Surrogate-model predictions

Compound, Space group, System, Theory, Remark, Result
rutile titanium dioxide, -, (Si_O–V_O) defect complex, ML-estimated HSE, -, E_bind (energy cost of separating the pair) for neutral defects 0.9 eV
orthorhombic hafnium oxide, Pca2_1, (C_O–Re_Hf) defect complex, ML-HSE, -, E_bind (energy cost of separating the pair) for C_O²⁻ + Re_Hf⁺ ⇌ (C_O-Re_Hf)⁻ 1.66 eV
4H-silicon carbide, P6_3mc, (S_C–Te_C) defect complex, estimated HSE, -, E_bind (energy cost of separating the pair) for S_C²⁺ + Te_C⁰ ⇌ (S_C-Te_C)²⁺ 0 eV
zinc-blende ZnS, F-43m, Ag on Zn's site next to interstitial Co, ML-estimated HSE, -, E_bind (energy cost of separating the pair) for neutral defects 3.27 eV
β-silicon nitride, P6_3/m, (Br_N–Ti_Si) defect complex, ML-predicted HSE, -, E_bind (energy cost of separating the pair) for Br_N⁰ + Ti_Si²⁻ ⇌ (Br_N-Ti_Si)²⁻ 1.17 eV
α-Al2O3, R-3c, As on O's site next to interstitial H, ML-predicted HSE, -, E_bind (energy cost of separating the pair) for EF at the VBM -1.37 eV
monoclinic IGZO, P2/m, "(W_Zn–Zr_In) defect complex, an ordered alloy", ML-HSE, -, E_bind (energy cost of separating the pair) for EF at midgap -0.79 eV
C-type yttrium oxide, -, (Te_O–Zr_Y) defect complex, estimated HSE, shallow levels aren't counted, E(+/0) - E_VBM 4.88 eV
rutile SnO2, P42/mnm, B on Sn's site next to Li on Sn's site, ML-estimated HSE, -, E_bind (energy cost of separating the pair) for B_Sn⁺ + Li_Sn⁺ ⇌ (B_Sn-Li_Sn)²⁺ 1.59 eV
germanium, -, "migration of the Ag_Ge–V_Ge pair, charge state -1", estimated r²SCAN, -, migration barrier 1.19 eV
aluminum nitride, -, (Mn_Al–Na_Al) defect complex, ML-predicted HSE, -, E_bind (energy cost of separating the pair) for Mn_Al²⁺ + Na_Al⁰ ⇌ (Mn_Al-Na_Al)²⁺ 0.62 eV
monoclinic ZrO2, P21/c, vacancy of Zr next to interstitial Cu, ML-HSE, shallow levels aren't counted, E(2−/3−) - E_VBM 3.51 eV
zinc-blende GaAs, F-43m, O on As's site next to interstitial Na, estimated HSE, -, E_bind (energy cost of separating the pair) for EF at midgap 0.27 eV
gallium nitride, -, (Mg_Ga–Cr_i) defect complex, ML-estimated HSE, shallow levels aren't counted, E(+/0) - E_VBM 2.25 eV
alpha-quartz SiO2, P3221, Sc on Si's site next to Sr on Si's site, ML-estimated HSE, -, E_bind (energy cost of separating the pair) for EF at midgap -0.74 eV
monoclinic ordered Hf0.5Zr0.5O2, Pc, "(C_Hf–Fe_i) defect complex, an ordered alloy", ML-HSE, -, E_bind (energy cost of separating the pair) for EF at midgap 1.65 eV
gallium antimonide, -, (Nb_Ga–Sn_Ga) defect complex, ML-estimated HSE, -, E_bind (energy cost of separating the pair) for EF at midgap 0.03 eV
monoclinic gallium oxide, -, (Cu_Ga–H_i) defect complex, ML-HSE, -, E_bind (energy cost of separating the pair) for Fermi level at the host's own trapped hole's level 0.14 eV
bixbyite indium oxide, -, (F_O–Se_O) defect complex, ML-HSE, shallow levels aren't counted, E(7+/5+) - E_VBM 0.28 eV
hexagonal boron nitride, -, (Li_B–Be_i) defect complex, ML-estimated HSE, -, E_bind (energy cost of separating the pair) for Li_B⁻ + Be_i²⁺ ⇌ (Li_B-Be_i)⁺ 4.82 eV
rutile germanium dioxide, P4_2/mnm, (V_Ge–Cr_i) defect complex, surrogate HSE, -, E_bind (energy cost of separating the pair) for V_Ge⁰ + Cr_i²⁺ ⇌ (V_Ge-Cr_i)²⁺ 4.1 eV
2H-WS2, P63/mmc, La on W's site next to Y on W's site, ML-HSE, -, E_bind (energy cost of separating the pair) for neutral defects 1.24 eV
cubic calcium fluoride, Fm-3m, (Be_Ca–Ti_Ca) defect complex, ML-HSE, shallow levels aren't counted, E(0/−) - E_VBM 8.5 eV
hexagonal tungsten diselenide, P6_3/mmc, "sulfur hopping between interstitial positions, bulk 2H, charge state +2", surrogate r²SCAN, -, migration barrier 1.09 eV